These calculated values have been blurred a little, so none is exact.

At the approximate r2SCAN+rVV10 with HSE06 band edges level, the barrier height for electrons going from the bottom layer to the top layer for HfSeS on WSeTe (remark: unreliable, as it has next to no gap) is -1.27 eV.
Property: barrier height for electrons going from the bottom layer to the top layer; system: the 2D heterostructure PbFI/In2Se3-down; approximate r2SCAN+rVV10 with HSE06 band edges value: about 0.1 eV.
This section concerns the 2D heterostructure InOCl/PdS2, whose barrier height for electrons going from the bottom layer to the top layer in approximate r2SCAN+rVV10 with HSE06 band edges is about -0.56 eV.
If you need the barrier height for electrons going from the bottom layer to the top layer for HfS2 on MoS2, approximate r2SCAN+rVV10 with HSE06 band edges gives about -0.41 eV.
